## SrLaMgNbO6 (P3m1)
ML-r2SCAN, with HSE06's ε∞ results
ε_s: 33.8